Approximate values: calculated results with some random noise added.

Approximate r2SCAN meta-GGA predicts the energy of the lowest-lying structure found with net charge 0 and pair distance 3.57 Å, referenced to the closest pair for the N$_\text{O}$-Si$_\text{Ga}$ complex in beta-Ga$_2$O$_3$ to be about 0.01 eV.
Question: For the N$_\text{O}$-Na$_\text{Mg}$ complex in MgO, what is the pair binding energy (positive if bound) for neutral defects in approximate HSE06 hybrid DFT? Answer: about 1.82 eV.
The approximate HSE06 hybrid DFT energy barrier for three-dimensional migration for H$_\text{i}$ diffusion in cubic ZnS (F-43m, zinc-blende, q=-1) is about 1.75 eV.
The approximate r2SCAN meta-GGA change in the band offsets of In$_{0.5}$Al$_{0.5}$P relative to In$_{0.5}$Ga$_{0.5}$P for Fe replacing Al, Ga or In at the interface of In$_{0.5}$Al$_{0.5}$P grown on (001) In$_{0.5}$Ga$_{0.5}$P (1.55×10¹⁴ per cm²) is 0.00 eV.
For the interface of In$_x$Al$_{1-x}$P (x = 0.25) with In$_x$Ga$_{1-x}$As (x = 0.0625) (substrate: GaAs(001)), we find the approximate HSE06 with spin–orbit coupling valence band offset E$_v$(In$_{0.25}$Al$_{0.75}$P) − E$_v$(In$_{0.0625}$Ga$_{0.9375}$As) to be about -0.84 eV.
In the case of Br$_\text{i}$ diffusion in AlN (q=+1) (remark: In r2SCAN another form that isn't compact lies up to 0.2 eV below the one that the barrier counts from), the energy barrier for three-dimensional migration from approximate HSE06 hybrid DFT is about 1.49 eV.
